# Machine-learning estimates for possibly hypothetical materials

When a dilute Sn dopant in tetragonal Sb (I4/mmm) is calculated with ML-r²SCAN, the solution energy E_sol (elemental solute reference) is 0.00 eV. We ran ML-HSE06 on LiGaTa2Nb2O12 (Cmm2) and found that its estimated VBM–CBM gap is 4.04 eV. When tetragonal Cu3Mn(PO4)4(100) surface (P4/nmm) is calculated with ML-r²SCAN, the E_vac − E_F is 7.14 eV. When Al/Co site exchange in cubic Co4AlS8 (F-43m) (charge: 0) is calculated with ML-r²SCAN, the energy cost of swapping two nearby atoms is 0.56 eV. We ran ML-r²SCAN on hexagonal Tl3VO4(11-20) surface (P63) (from the bulk band edges) and found that its VBM depth below vacuum is 5.49 eV. When a β-AlInxGa1−xO3 (x = 0.25)/β-Al1.5In0.25Ga0.25O3 heterostructure, (001) orientation, at the in-plane lattice constant of β-Al0.75Ga1.25O3 is calculated with an ML model of a dielectric-dependent hybrid with spin–orbit coupling (remark: this method failed a lab check), the valence band offset (β-AlIn0.25Ga0.75O3 relative to β-Al1.5In0.25Ga0.25O3) is 0.17 eV. When 4H-SiC with an amorphous Dy2O3 overlayer is calculated with ML-r²SCAN with hybrid band edges (remark: a learned potential made the glass; this method failed a lab check; 4f levels left out), the conduction band offset (Dy2O3 relative to 4H-SiC) is -0.31 eV. When a neutral missing Li atom in orthorhombic LiEr3Hg2 (Cmmm) (Li-rich) is calculated with ML-r²SCAN, the ΔE_f is 0.90 eV. When the cubic InAs(110)/rhombohedral RbHoO2(10-14) heterojunction is calculated with ML-r²SCAN+rVV10 with HSE06 band edges (remark: 4f levels left out), the valence band offset (InAs relative to RbHoO2) is 1.54 eV. When trigonal Lu4In2O9 (P-3c1) is calculated with ML-r²SCAN+rVV10, the formation energy is -3.21 eV per atom. We ran ML-r²SCAN with HSE06 band edges on a Pt2Sn3/O-terminated diamond(100) Schottky junction (remark: this method failed a lab check) and found that its electron Schottky barrier is 3.13 eV. We ran ML-r²SCAN+U on orthorhombic MnSc2TeO8 (Cmmm) and found that its shear elastic modulus is 98 GPa. We ran ML-r²SCAN with HSE06 band edges on Si vacancy in CdGa2Si2O8 (C2/c) (remark: further charges may be stable) and found that its (0/+) defect level above the top of the valence band is 2.05 eV. We ran ML-r²SCAN with hybrid band edges on Ge with an amorphous Zr0.6La0.4O1.54N0.17 overlayer (remark: a learned potential made the glass; this method failed a lab check) and found that its conduction band offset (Zr0.6La0.4O1.54N0.17 relative to Ge) is 2.24 eV. When orthorhombic Mg2MnTe3O9 (Ama2) is calculated with ML-r²SCAN, the optical permittivity ε_opt is 3.86. We ran ML-r²SCAN+rVV10 on non-crystalline 35.1Ta2O5-35.1ZrO2-29.7TiO2 (mol%) (remark: a learned potential made the glass) and found that its material density is 6.50 g/cm3. We ran ML-r²SCAN on amorphous Al2O3 with a W3Ag overlayer (remark: a learned potential made the glass) and found that its W_sep (unrelaxed) is 1.25 J m-2. When non-crystalline 82Al2O3-18Ta2O5 (mol%) is calculated with ML-r²SCAN (remark: a learned potential made the glass), the formation energy per atom is -3.07 eV per atom. When rhombohedral RbErO2(0001) contacted by hexagonal Be(0001) is calculated with ML-r²SCAN+rVV10 with HSE06 band edges (remark: this method failed a lab check; 4f levels left out), the electron Schottky barrier is 4.43 eV. We ran ML-r²SCAN on amorphous HfO2 with a Bi3Ir overlayer, with 2 O/nm² at the interface (remark: a learned potential made the glass; this method failed a lab check) and found that its effective workfunction Φ_eff is 4.70 eV. When a LaSi/BAs(001) Schottky junction is calculated with ML-r²SCAN, the interfacial energy is -0.38 J m-2. We ran ML-r²SCAN+D4 on the (0001) surface of NbCrSe4 (P-3m1) and found that its E_vac − E_F is 5.49 eV. We ran ML-r²SCAN+rVV10 on non-crystalline B7Se93 (remark: a learned potential made the glass) and found that its material density is 4.07 g/cm3. We ran ML-r²SCAN on monoclinic Cr2SiOSe4 (C2/m) (remark: without LO-TO splitting) and found that its highest phonon wavenumber at q = 0 (without LO–TO splitting) is 717 1/cm. We ran ML-r²SCAN+rVV10 with HSE06 band edges on orthorhombic MoO3(100) contacted by cubic Nb3Al2C(110) (remark: this method failed a lab check) and found that its electron Schottky barrier is 0.18 eV. We ran ML-HSE06 on substitutional Mg on the B site in rhombohedral B2O3 (R-3c) (remark: further charges may be stable) and found that its (0/+) defect level above the top of the valence band is 0.81 eV. We ran ML-r²SCAN+rVV10 on amorphous Si75Al13Ga12 oxide (remark: a learned potential made the glass) and found that its formation energy per atom is -2.86 eV per atom. We ran ML-r²SCAN+rVV10 on cubic Na(100) on tetragonal Zr2Si(101) (remark: this method failed a lab check) and found that its separation work is 1.04 J m-2. When monoclinic Lu2WO6(001) contacted by cubic Pd13Te3(110) is calculated with ML-r²SCAN+rVV10 with HSE06 band edges (remark: this method failed a lab check), the electron Schottky barrier is 1.34 eV. When P6/mmm TaB2(0001) on F-43m BN(110) is calculated with ML-r²SCAN+rVV10 with HSE06 band edges (remark: this method failed a lab check), the electron Schottky barrier is 3.12 eV. When tetragonal Zr6Cu2Pd6Au3 (I4/mmm) is calculated with ML-r²SCAN, the shear elastic modulus is 55 GPa. When amorphous SiO2/HfO2 with an oxide layer of 50% Ca and 50% Na is calculated with ML-r²SCAN (remark: a learned potential made the glass; this method failed a lab check; the HfO2 is largely crystalline), the threshold voltage shift is -1.264 V.